Crystal; Space group; System; Functional; Remark; Result
In0.125Al0.75Ga0.125As/AlAs0.5625Sb0.4375 on InP(001); -; -; ML-HSE06 + SOC; this method failed a lab check; Ev(first layer) - Ev(second layer) -0.2 eV
AlGaAs (Al fraction 0.6875)/In₀.₃₇₅Al₀.₆₂₅As₀.₉₃₇₅P₀.₀₆₂₅ on a (001) AlP₀.₂₅Sb₀.₇₅ substrate; -; -; ML-HSE06 + SOC; this method failed a lab check; Ec(second layer) - Ec(first layer) 0.0 eV
Cu₂GeBr₆; Pbcn; -; ML-r2SCAN+rVV10; -; hole effective mass mp* 6 m_e
Ba₃Lu₂O₆; I4/mmm; Srᵢ center; an ML model of the study of a defect (r2SCAN, against HSE06's band edges); further charges may be stable; ΔHf of the defect at EF = E_VBM + Eg/2 in its most favorable growth limit 0.0 eV
LaCo9Si4; I4/mcm; (100) surface; ML-r²SCAN; -; work function Φ 3.6 eV
amorphous SiO₂–HfO₂ dielectric stack incorporating a layer of Li–Sr–O with cation fractions of 75% Li and 25% Sr; -; -; ML-r²SCAN; "a learned potential made the glass; this method failed a lab check; the HfO2 is largely crystalline"; threshold-voltage change (ΔVTH) -0.96 V
amorphous SiO₂–HfO₂ dielectric stack incorporating a layer of Al–Tl–O with cation fractions of 50% Al and 50% Tl; -; -; ML-r²SCAN; "a learned potential made the glass; this method failed a lab check; the HfO2 is largely crystalline"; threshold-voltage change (ΔVTH) -0.73 V
TlMnCl₃·2H₂O; P-1; -; ML-r2SCAN+U; -; conduction-band effective mass 0.8 m_e
TlSmW₂O₈; C2/m; -; ML-r²SCAN; -; elastic shear modulus 45 GPa
YSe; Fm-3m; (1 1 1) surface; ML-r²SCAN; -; E_surf 0.9 J/m²
Cu2HgSnSe3S; Cm; (13-1) surface; ML-r²SCAN; -; ΔE_OOH* (r2SCAN) 3.8 eV
Zr₂AlSi₃; Amm2; -; ML-r²SCAN; -; elastic shear modulus 96 GPa
Sr₃GaN₃; P6₃/m; Eu(Ga) center; ML-HSE06; further charges may be stable; acceptor ionization energy (-/0) 1.3 eV
amorphous Zr41Hf34Ti25 oxide; -; -; ML-r²SCAN; a learned potential made the glass; static k value 23
Al₀.₉₃Sc₀.₀₇Ox glass; -; -; ML-r2SCAN+rVV10; a learned potential made the glass; density (d) 3.2 g cm⁻³
TiGa2Pt; I4/mmm; (213) surface; ML-r²SCAN; -; E_surf 1.3 J/m²
Cs2RbInAs2; Ibam; Cr on In's site; ML-HSE06; further charges may be stable; acceptor ionization energy (-/0) 0.8 eV
HfTi₁₂Sn₃O₃₂; C2; Va(O) center; ML-HSE06; further charges may be stable; acceptor ionization energy (-/0) 3.7 eV
C₁₃H₁₅AsO₄Cd; P-1; -; ML-r2SCAN+rVV10; -; conduction-band effective mass 5 m_e
Rb2NbSbO6; Fm-3m; -; ML-r²SCAN; -; r2SCAN high-frequency relative permittivity 4.7
NaCa₂Lu₂AsSe₂S₂; C2/m; -; ML-r2SCAN+rVV10; -; B0 60 GPa
Sc₃S₄; Cmmm; neutral Va(S) center, under sulfur-rich conditions; ML-r2SCAN+rVV10; -; formation enthalpy 4.6 eV
silicon hafnium oxynitride glass (Hf/(Si+Hf) = 0.22, N/(N+O) = 0.14); -; -; ML-r²SCAN; a learned potential made the glass; static k value 6.5
CaAuZn₁₁; C2/m; -; ML-r²SCAN; -; Drude plasma energy ħΩ_p 6.0 eV